Compound	Functional	Remark	Electron barrier from the first layer into the second [eV]
junction between InAs and Al0.875Ga0.125As0.3125Sb0.6875, (001) orientation, at the in-plane lattice constant of InAs	ML-HSE06+SOC	this method failed a lab check	1.21
junction between In0.3125Al0.4375Ga0.25As0.8125Sb0.1875 and In0.875Al0.125P0.8125Sb0.1875, (001) orientation, at the in-plane lattice constant of InP	ML-HSE06+SOC	this method failed a lab check	-0.14
GaAs0.0625Sb0.9375/Al0.625Ga0.375Sb on GaAs(001)	ML-HSE06+SOC	this method failed a lab check	-0.17
In0.1875Ga0.8125As/Al0.0625Ga0.9375As on GaAs(110)	ML-HSE06+SOC	this method failed a lab check	0.18
junction between InGaP (31.25% In) and Al0.8125Ga0.1875As0.25P0.75, (001) orientation, at the in-plane lattice constant of GaAs	ML-HSE06+SOC	this method failed a lab check	-0.37
junction between MgS and Al0.5Ga0.5As0.6875P0.3125, (001) orientation, at the in-plane lattice constant of Ge	ML-HSE06+SOC	this method failed a lab check	-0.20
junction between AlAsSb (37.5% Sb) and In0.75Al0.25As0.9375Sb0.0625, (110) orientation, at the in-plane lattice constant of GaSb	ML-HSE06+SOC	this method failed a lab check	-0.79
junction between In0.1875Ga0.8125As0.625P0.375 and GaAsP (56.25% P), (001) orientation, at the in-plane lattice constant of Al0.375Ga0.625As	ML-HSE06+SOC	this method failed a lab check	0.23
junction between ZnTe and CdMgS (50% Cd), (001) orientation, at the in-plane lattice constant of InP	ML-HSE06+SOC	this method failed a lab check	-0.91
junction between ZnTe and InGaAs (62.5% In), (110) orientation, at the in-plane lattice constant of InP	ML-HSE06+SOC	this method failed a lab check	-1.41
In0.9375Ga0.0625As/GaAs0.8125P0.1875 on InP(110)	ML-HSE06+SOC	this method failed a lab check	0.18
junction between In0.3125Al0.3125Ga0.375P and AlAsP (87.5% P), (001) orientation, at the in-plane lattice constant of GaAs	ML-HSE06+SOC	this method failed a lab check	-0.42
junction between InGaP (37.5% In) and GaAs, (001) orientation, at the in-plane lattice constant of Si	ML-HSE06+SOC	this method failed a lab check	-0.04
junction between InPSb (18.75% Sb) and MgSSe (12.5% Se), (001) orientation, at the in-plane lattice constant of GaAs	ML-HSE06+SOC	this method failed a lab check	0.85
GaAs/Si0.3125Ge0.6875 on Ge(001)	ML-HSE06+SOC	this method failed a lab check	-0.09
junction between AlAsSb (87.5% Sb) and AlSb, (001) orientation, at the in-plane lattice constant of In0.8125Al0.1875Sb	ML-HSE06+SOC	this method failed a lab check	0.11
junction between Al0.125Ga0.875As0.875Sb0.125 and InAlP (56.25% In), (001) orientation, at the in-plane lattice constant of GaAs	ML-HSE06+SOC	this method failed a lab check	0.12
In0.8125Al0.1875As0.25P0.75/Zn0.4375Cd0.5625S0.5625Se0.0625Te0.375 on InP(110)	ML-HSE06+SOC	this method failed a lab check	-0.04
junction between ZnSeTe (18.75% Te) and In0.125Ga0.875As0.125Sb0.875, (110) orientation, at the in-plane lattice constant of AlAs0.25Sb0.75	ML-HSE06+SOC	this method failed a lab check	0.27
In0.5Al0.5As0.5P0.5/InAs on InP(001)	ML-HSE06+SOC	this method failed a lab check	-0.91
junction between ZnSSe (87.5% Se) and ZnSe, (001) orientation, at the in-plane lattice constant of ZnSe	ML-HSE06+SOC	this method failed a lab check	-0.01
junction between In0.0625Al0.3125Ga0.625P and AlP, (110) orientation, at the in-plane lattice constant of GaAs	ML-HSE06+SOC	this method failed a lab check	-0.32
In0.875Al0.125As/In0.625Ga0.375As on GaAs0.8125Sb0.1875(001)	ML-HSE06+SOC	this method failed a lab check	-0.06
Al0.0625Ga0.9375N/Mg0.125Cd0.125Zn0.75O on GaN(0001)	ML-HSE06+SOC	this method failed a lab check	-0.61